Machine-learning estimates, not calculations

crystal, space group, case, functional, remark, result
zinc-blende ZnSe, -, Fe_Zn-V_Zn pair, ML-predicted HSE06, shallow levels aren't counted, thermodynamic charge transition level (-1/-2) from the valence band 1.02 eV
anatase TiO2, -, As at a site normally held by O in the first coordination shell of a single O vacancy, ML-HSE06, shallow levels aren't counted, transition level above valence band (+3/+1) 2.35 eV
α-Al2O3, -, nearest-neighbor pair of a V_Al vacancy and P at an O site, surrogate HSE06, shallow levels aren't counted, transition level for +4/+2 relative to the VBM 1.69 eV
cubic BN, -, Mn on B's site next to a vacancy of B, surrogate HSE06, shallow levels aren't counted, E(-2/-3) − E_VBM 4.11 eV
zinc-blende AlAs, -, Ge_Al substitution paired with an I atom occupying an As site, surrogate HSE06, shallow levels aren't counted, thermodynamic charge transition level (+3/+1) from the valence band 1.18 eV
diamond, -, Be on C's site next to Ti on C's site, ML-HSE06, shallow levels aren't counted, -1/-2 ionization level above the VBM 4.83 eV
4H-SiC, P63mc, N on C's site next to Y on Si's site, ML-estimated HSE06, shallow levels aren't counted, transition level above valence band (+1/0) 0.24 eV
monoclinic HfO2, -, Si occupying one Hf site and an extra Co atom between lattice sites side by side, surrogate HSE06, shallow levels aren't counted, -1/-2 ionization level above the VBM 5.17 eV
β-Ga2O3, -, Mo on the Ga sublattice as a nearest neighbour of N at a site normally held by O, surrogate HSE06, shallow levels aren't counted, thermodynamic charge transition level (+4/+2) from the valence band 0.5 eV
bixbyite In2O3, -, Fe atom at an interstitial site next to a N_i interstitial, ML-HSE06, shallow levels aren't counted, position of the +2/+1 level above the VBM 1.32 eV
monoclinic ZrO2, -, nearest-neighbour pair of interstitial N and the Al_Zr substitutional defect, surrogate HSE06, shallow levels aren't counted, E(0/-2) − E_VBM 3.02 eV
quartz (SiO2), P3221, Te on O's site next to interstitial H, estimated HSE06, shallow levels aren't counted, energy of the +2/+1 transition above the valence band top 0.47 eV
HfZrO4, Pc, "nearest-neighbor pair of a La_Hf substitution and Ag substituting for Hf, an ordered alloy", surrogate HSE06, shallow levels aren't counted, thermodynamic -2/-4 level above the valence band 1.97 eV
zinc-blende GaAs, -, Cl_As substitutional defect immediately neighbouring Y on the Ga sublattice, surrogate HSE06, shallow levels aren't counted, +1/0 level relative to the VBM 0.92 eV
hafnon (HfSiO4), -, S on O's site next to a vacancy of O, ML-estimated HSE06, shallow levels aren't counted, thermodynamic charge transition level (0/-2) from the valence band 6.13 eV
zinc-blende CdTe, -, "extra, interstitial chlorine atom beside molybdenum replacing a cadmium atom", surrogate HSE06, shallow levels aren't counted, transition level for +2/+1 relative to the VBM 0.13 eV